Rough figures, taken from calculations and perturbed at random

monoclinic HfO₂ (P2₁/c, no. 14), defect pair of a Mg dopant on a Hf site and a W dopant on a Hf site by approximate hybrid DFT (HSE06) (remark: the host may rearrange around Mg_Hf–W_Hf(+2)) => binding energy (positive if bound) for Mg(Hf)⁰ + W(Hf)²⁺ → (Mg(Hf)–W(Hf))²⁺ -0.11 eV
alpha-Al₂O₃ (R3̄c, no. 167), defect pair of a Ga dopant on an Al site and a Mg dopant on an Al site by approximate hybrid DFT (HSE06) (remark: some electrons of Ga_Al–Mg_Al(-3) may be the host's own; some electrons of Ga_Al(-2) may be the host's own) => binding energy (positive if bound) for Ga(Al)²⁻ + Mg(Al)⁻ → (Ga(Al)–Mg(Al))³⁻ -0.71 eV